ML estimates for real and hypothetical materials

AgLa$_{2}$Te$_{4}$Tl (Cmcm), (010) face | ML-DFT-r2SCAN | E$_{vac}$ − E$_{VBM}$: 4.60 eV
BCZr$_{4}$ (Imma) | ML-DFT-r2SCAN | ρ(300 K): 45.8 micro-ohm cm
CdGeMg$_{2}$S$_{4}$ (I$\bar{4}$2m), Ge-site Ir, at the allowed chemical potentials that minimize its formation energy | ML-r2SCAN with HSE06 band edges (remark: further charges may be stable) | formation energy for E$_{F}$ in the middle of the band gap: 2.64 eV
amorphous Al48Gd29Sc15Si8 oxide | ML-DFT-r2SCAN (remark: a learned potential made the glass) | formation energy per atom (ΔE$_{f}$): -3.30 eV atom⁻¹
CuMg$_{2}$RbTe$_{5}$Zr (Cmmm) | ML-DFT-HSE06 | estimated band-gap energy: 0.45 eV
Fm-3m CrN(100) on Imm2 SrSi6N8(100) | ML-r2SCAN+rVV10 with HSE06 band edges | valence-band offset (CrN minus SrSi$_{6}$N$_{8}$): 1.10 eV
AuMn$_{5}$Pd$_{6}$ (Immm) | ML-DFT-r2SCAN | plasma energy: 3.32 eV
crystalline AlNb on amorphous SiO2 | ML-DFT-r2SCAN (remark: a learned potential made the glass) | work of adhesion W$_{ad}$ for rigid separation: 1.49 J m⁻²